# Output of a DFT surrogate for materials that may not exist (not first-principles results)

With an ML model of the study of a defect (r2SCAN, against HSE06's band edges), we obtain for Al on Ti's site in Ca3Ti2O7 [Cmc21] (remark: further charges may be stable) a defect formation energy at mid-gap under the most favorable growth conditions of 0.11 eV.
With ML-r²SCAN, we obtain for NaAlAs2O7 [#14] an effective mass of electrons of 0.47 m_e.
Calculations on amorphous N36La25Ba22Al17 oxide with ML-r2SCAN+rVV10 (remark: a learned potential made the glass) yield a mass density (ρ) of 4.89 g cm⁻³.
Calculations on the GaN–a-Ti0.8Zr0.2O2 interface with ML-r2SCAN with hybrid band edges (remark: a learned potential made the glass; this method failed a lab check) yield a conduction band offset ΔEc (positive if lower in the semiconductor) of 0.67 eV.
Calculations on GaAlTa2O8 [#82] with ML-HSE06 yield a predicted band gap of 4.98 eV.
Calculations on P vacancy in Li3Mg3AlP4 [F-43m] with ML-r2SCAN with HSE06 band edges (remark: further charges may be stable) yield a charge-state transition level (0/-1) referenced to the VBM of 2.11 eV.
With ML-HSE06, we obtain for a (111)-oriented surface of W2Si3O12 [#1] (from the bulk band edges) an E_vac − E_VBM of 9.70 eV.
With ML-r2SCAN+rVV10 with HSE06 band edges, we obtain for ML HfSe2 in contact with Cr(100) (remark: this method failed a lab check) an n-SBH of 0.33 eV.
With ML-r²SCAN, we obtain for CuF2 [#61] (T = 300 K) a lattice thermal conductivity κ_pure of isotopically pure material of 4.7 W/m-K.
Calculations on amorphous La48Si39Sr8Y5 oxynitride with 15% N with an ML model of a learned potential yield a mass density (ρ) of 4.92 g cm⁻³.
With ML-r²SCAN, we obtain for Nb6AgGa [#200] a bulk modulus of 170 GPa.
With ML-r²SCAN, we obtain for the a-Al2O3/largely disordered PbNb interface (remark: a learned potential made the glass; this method failed a lab check) an effective work function (EWF) of 4.18 eV.
With ML-r2SCAN+rVV10, we obtain for Rb4Pr6UI13 [C2/m] a mh of 3.14 m_e.
Calculations on niobium at the thorium position in PbY2ThTe6 [#12] with ML-HSE06 (remark: further charges may be stable) yield a charge-state transition level (0/-1) referenced to the VBM of 1.09 eV.
Calculations on a Zr2Ni contact to Ge(100) with ML-r2SCAN with HSE06 band edges (remark: this method failed a lab check) yield an n-SBH of 0.45 eV.
Calculations on La in Co at 550 K with ML-r²SCAN yield a grain-boundary segregation free energy ΔG_seg of -1.98 eV.
With ML-r2SCAN+rVV10, we obtain for ML PbI2 in contact with Zn(10-10) an unrelaxed separation energy per unit area of 0.25 J/m².
Calculations on ZnHPTeO6 [P-1] with ML-r²SCAN yield an effective mass of electrons of 1.88 m_e.
With ML-r2SCAN with hybrid band edges, we obtain for the 4H-SiC–a-Al0.9B0.1O1.5 interface (remark: a learned potential made the glass; this method failed a lab check) a conduction band offset ΔEc (positive if lower in the semiconductor) of 1.11 eV.
With ML-r2SCAN+rVV10, we obtain for ML PtSe2 in contact with Nb2CS2 an unrelaxed separation energy per unit area of 0.31 J/m².
With ML-r²SCAN, we obtain for amorphous SiO2-SrO-TiO2 (29 mol% SrO and 19 mol% TiO2, balance SiO2) (remark: a learned potential made the glass) a formation energy per atom of -3.12 eV atom⁻¹.
Calculations on SrPdPt2 [R-3m] with ML-r²SCAN yield a bulk modulus of 137 GPa.
With ML-HSE06, we obtain for NaPb2OsO6 [#14] a high-frequency dielectric constant of 8.5.
Calculations on the (110) surface of Ba4ZnTeH8 [P3m1] (from the bulk band edges) with ML-HSE06 yield an E_vac − E_VBM of 4.56 eV.